| Compound | Space group | Functional | Predicted band gap E<sub>g</sub> [eV] |
|---|---|---|---|
| Sc<sub>5</sub>C<sub>3</sub>N | P6<sub>3</sub>/mmc, no. 194 | ML-DD-RSH-CAM | 0.73 |